Predictions of a model fitted to DFT for known or invented materials:

As1 O6 Pt1 Sc1 in P312 by ML-r2SCAN+rVV10 → modulus of elasticity in shear 100 GPa
Ag1 Al5 La2 Pt2 in P2$_1$/m by ML-LDA → modulus of elasticity in shear 47 GPa